Estimates for ideal, clean interfaces

cubic Ge (100) with a tetragonal ZnSnP$_2$ (100) overlayer; surrogate r2SCAN+rVV10; work of separation: 1.37 J/m²
monoclinic ZrSe$_3$ (001) with a cubic HfW$_2$ (111) overlayer; surrogate r2SCAN+rVV10 (remark: this method failed a lab check: work of separation); work of separation: 3.34 J/m²
Pm-3m YPd3(111) on Pbcn W2C(010); surrogate r2SCAN+rVV10; work of separation: 3.9 J/m²
Ca(111) on Al-ended Nb2AlC(0001) (211 MAX structure); surrogate r2SCAN+rVV10 (remark: this method has passed no lab check, and failed one on pairs that react); work of separation: 1.84 J/m²
trigonal CaI$_2$ (0001) with a rhombohedral Fe$_2$O$_3$ (0001) overlayer; surrogate r2SCAN+rVV10; work of separation: 0.31 J/m²
hexagonal CdSe (0001)A with a hexagonal YCu$_5$ (0001) overlayer; surrogate r2SCAN+rVV10 (remark: this method failed a lab check: work of separation); work of separation: 1.59 J/m²
P-3m1 BaMg2Sb2(0001) on P3121 GeO2(10-11); surrogate r2SCAN+rVV10; work of separation: 1.9 J/m²
tetragonal SrNb$_4$O$_6$ (001) with a bcc Na (110) overlayer; surrogate r2SCAN+rVV10; work of separation: 1.05 J/m²
orthorhombic HfSi (110) with a tetragonal Fe$_2$B (001) overlayer; surrogate r2SCAN+rVV10; work of separation: 3.6 J/m²
orthorhombic YCuS$_2$ (100) with a cubic MgAg (110) overlayer; surrogate r2SCAN+rVV10 (remark: this method failed a lab check: work of separation); work of separation: 0.82 J/m²
α-Cr$_2$O$_3$ (0001) with a bcc Cs (110) overlayer; surrogate r2SCAN+rVV10 (remark: this method failed a lab check: work of separation); work of separation: 1.61 J/m²
rhombohedral YOF (01$\bar{1}$2) with a TaN (11$\bar{2}$0) [P$\bar{6}$m2] overlayer; surrogate r2SCAN+rVV10 (remark: this method failed a lab check: work of separation); work of separation: 1.44 J/m²
cubic InP (100) with a rhombohedral KSmS$_2$ (10$\bar{1}$4) overlayer; surrogate r2SCAN+rVV10; work of separation: 0.74 J/m²
monoclinic BiSe$_2$ (100) with a rhombohedral PdCoO$_2$ (0001) overlayer; surrogate r2SCAN+rVV10 (remark: this method failed a lab check: work of separation); work of separation: 3.08 J/m²
rhombohedral PrAlO$_3$ (11$\bar{2}$0) with a C-type Ho$_2$O$_3$ (110) overlayer; surrogate r2SCAN+rVV10; work of separation: 2.14 J/m²
CuZn (110)/Hf-terminated aluminium diboride-type HfB$_2$ (0001) stack; surrogate r2SCAN+rVV10 (remark: this method has passed no lab check, and failed one on pairs that react); work of separation: 3.82 J/m²
Fd-3m LaPt2(110) on C2/m Hf2Te(001); surrogate r2SCAN+rVV10; work of separation: 1.92 J/m²
cubic NaCl (100) with a rhombohedral HgIn (01$\bar{1}$2) overlayer; surrogate r2SCAN+rVV10 (remark: this method failed a lab check: work of separation); work of separation: 0.28 J/m²
rhombohedral KYS$_2$ (0001) with a rhombohedral PdCoO$_2$ (01$\bar{1}$5) overlayer; surrogate r2SCAN+rVV10 (remark: this method failed a lab check: work of separation); work of separation: 0.76 J/m²
Cd (0001)/rock salt-type LiCl (110) stack; surrogate r2SCAN+rVV10 (remark: this method failed a lab check: a work of adhesion's change between two substrates); work of separation: 0.33 J/m²
cubic FeNi$_3$ (110) with a trigonal ZrTe$_2$ (0001) overlayer; surrogate r2SCAN+rVV10; work of separation: 1.76 J/m²
monoclinic Al$_2$Ge$_2$O$_7$ (110) with a face-centered cubic Ag (111) overlayer; surrogate r2SCAN+rVV10 (remark: this method failed a lab check: work of separation); work of separation: 0.9 J/m²
orthorhombic Sr$_3$P$_4$ (100) with a cubic TaIr$_3$ (100) overlayer; surrogate r2SCAN+rVV10 (remark: this method failed a lab check: work of separation); work of separation: 3.74 J/m²
P4/mmm NbRu(101) on P63mc Ru7B3(10-10); surrogate r2SCAN+rVV10; work of separation: 5.25 J/m²